Machine-learning estimates for possibly hypothetical materials (not calculations):

Compound; Theory; Remark; Elastic modulus [GPa]
a-(Lu2O3)0.37(MgO)0.63; ML-r2SCAN+rVV10; a learned potential made the glass; 121
a-Ge23Sb31Te46 (at.%); ML-r2SCAN+rVV10; a learned potential made the glass; 25.7
a-(SiO2)0.807(Nb2O5)0.105(TiO2)0.088; ML-r2SCAN+rVV10; a learned potential made the glass; 60
a-Ca32As21Sb19Se28 (at.%); ML-r2SCAN+rVV10; a learned potential made the glass; 34.9
a-(SiO2)0.708(Al2O3)0.124(MgO)0.169; ML-r2SCAN+rVV10; a learned potential made the glass; 82
a-Zr19As4Se77 (at.%); ML-r2SCAN+rVV10; a learned potential made the glass; 22.3
a-(In2O3)0.47(TiO2)0.485(Al2O3)0.045; ML-r2SCAN+rVV10; a learned potential made the glass; 112
a-(ZnO)0.69(TeO2)0.19(SnO2)0.12; ML-r2SCAN+rVV10; a learned potential made the glass; 84
a-(Al2O3)0.351(HfO2)0.351(SiO2)0.297; ML-r2SCAN+rVV10; a learned potential made the glass; 127
amorphous Hf60Sc25Si10Zr5 oxide; ML-r2SCAN+rVV10; a learned potential made the glass; 138
a-(Nb2O5)0.49(La2O3)0.43(Al2O3)0.08; ML-r2SCAN+rVV10; a learned potential made the glass; 79
a-(SiO2)0.644(La2O3)0.149(TiO2)0.207; ML-r2SCAN+rVV10; a learned potential made the glass; 75
a-Si69N31 (2.250 g/cm3); ML-r2SCAN+rVV10; a learned potential made the glass; 127
a-(SiO2)0.964(B2O3)0.036; ML-r2SCAN+rVV10; a learned potential made the glass; 62
amorphous Fe61B36Si3; ML-r²SCAN; "a learned potential made the glass; the modulus is about 15% above a fully relaxed glass's"; 220
a-Hf0.81Mg0.19O0.886N0.616; ML-r2SCAN+rVV10; a learned potential made the glass; 158
a-Ge38Sb20Se42 (at.%); ML-r2SCAN+rVV10; a learned potential made the glass; 30.7
a-(P2O5)0.54(Ta2O5)0.46; ML-r2SCAN+rVV10; a learned potential made the glass; 69
amorphous Zn62Ge27W11 oxide; ML-r2SCAN+rVV10; a learned potential made the glass; 75
a-C52Si33N15 (3.314 g/cm3); ML-r2SCAN+rVV10; a learned potential made the glass; 387
a-(HfO2)0.551(Ga2O3)0.239(Al2O3)0.21; ML-r2SCAN+rVV10; a learned potential made the glass; 137
a-Y0.54Si0.46O0.502N0.819; ML-r2SCAN+rVV10; a learned potential made the glass; 133
a-(Ta2O5)0.703(TiO2)0.198(Al2O3)0.099; ML-r2SCAN+rVV10; a learned potential made the glass; 94
a-Ge20Si45Se35 (at.%); ML-r2SCAN+rVV10; a learned potential made the glass; 54
Nb59Au41 metallic glass (at.%, 2.402 g/cm3); ML-r2SCAN+rVV10; a learned potential made the glass; 124
a-(Ga2O3)0.227(ZnO)0.331(SiO2)0.245(SnO2)0.196; ML-r2SCAN+rVV10; a learned potential made the glass; 99
a-As26Sb32Te42 (at.%); ML-r2SCAN+rVV10; a learned potential made the glass; 22.8
amorphous Mg75Sb25 oxide; ML-r2SCAN+rVV10; a learned potential made the glass; 121
amorphous Zn97S3 oxide; ML-r2SCAN+rVV10; a learned potential made the glass; 86
a-(SnO2)0.93(Ga2O3)0.07; ML-r2SCAN+rVV10; a learned potential made the glass; 130
amorphous Si36Hf34Ge30 oxide; ML-r2SCAN+rVV10; a learned potential made the glass; 74
a-Ge54Si17Se29 (at.%); ML-r2SCAN+rVV10; a learned potential made the glass; 59